Source of all values: a machine-learned model estimating the named method's output, not calculations or measurements. Some random noise has been added.

Within the surrogate r2SCAN approximation, the minimum segregation energy (interface minus semiconductor interior, at the most favourable site) for one C atom in place of a host Si atom at an interface site in the V3B2/Si(111) stack (remark: an idealized interface) takes the value -0.4 eV.
At the surrogate HSE06 level, the total binding energy (neutral cluster relative to all its separate neutral parts, positive if bound) for a vacancy whose nearest neighbours include one In and two Bi in germanium is 4.14 eV.
Within the surrogate HSE06 approximation, the pair binding energy (neutral charge states, negative if unbound) for La2O3 (P-3m1) containing an extra Co atom between lattice sites and interstitial Sc as nearest neighbours takes the value about 1.8 eV.
The surrogate HSE06 data give the neutral-pair binding energy for Ba occupying one Ga site next to Br on the As sublattice in GaAs (F-43m) as 2.45 eV.
Q: What is the surrogate HSE06 pair binding energy for one Zr atom in an interstitial position directly beside Te on the C sublattice in SiC (F-43m) (remark: all defects neutral)? A: about -0.77 eV.
In surrogate HSE06, the complex binding energy (sum of the two neutral formation energies minus that of the neutral pair) associated with Co substituting for Si with Cu at a site normally held by Si as its nearest neighbour in SiGe (F-43m) is about 0.7 eV.
Density functional theory with surrogate HSE06 puts the total neutral-cluster binding energy for a vacancy decorated with three S and one C on adjacent substitutional sites in silicon at 9.04 eV.
For reference, the surrogate HSE06 incremental interstitial binding energy for a dopant-vacancy complex of composition Sn2V in Si after capturing the N_i defect (remark: all defects neutral) is 3.5 eV.
As for the nearest-neighbour configuration of the Ta interstitial and Ba substituting for Si in SiGe (remark: all defects neutral), the pairwise binding energy with surrogate HSE06 comes out at 2.5 eV.
Next is an interface between Rh2Si and Si(111) containing the Co interstitial (remark: an idealized interface), where surrogate r2SCAN puts the segregation energy per dopant atom at about -2.89 eV.
In the case of an interstitial Pd atom placed at the YSb-on-Si(111) interface (remark: an idealized interface), the interface segregation energy from surrogate r2SCAN is -1.9 eV.
This section concerns the As-on-Se substitution adjacent to Ga at a site normally held by W in WSe2 (P63/mmc) (remark: all defects neutral), whose pairwise binding energy in surrogate HSE06 is 0.3 eV.
If surrogate r2SCAN is used for an interface holding B at 0.46 monolayer coverage between Au(111) and K-ended cubic perovskite-type KMgF3(001) (remark: not checked against measurements), the resulting relaxed work of adhesion is 0.41 J/m2.
For Rh(001) on HfO2(-111) (baddeleyite structure) with Cl at a coverage of 2/3 ML between them (remark: not checked against measurements), the work of separation (relaxed, with the impurity staying on whichever surface gives the lower energy) expected from surrogate r2SCAN is 0.0 J/m².
Surrogate HSE06 puts the association energy (energy released on pairing, with all species neutral) for the nearest-neighbour pair of the Li_Be substitutional defect and one Cu atom in an interstitial position in wurtzite BeO at 8.0 eV.
For a system consisting of an interstitial Ta atom next to Ru substituting for Si in SiGe, the surrogate HSE06 binding energy (energy released when two neutral defects form a neutral pair) is 1.7 eV.
For the relaxed work of separation (cost per unit area of detaching the film, with the impurity on the more favourable face) for the Ag(111)/GeO2(101) (rutile structure) interface after the addition of 14.1 atoms/nm² of N (remark: not checked against measurements), the surrogate r2SCAN value is 0.1 J/m².
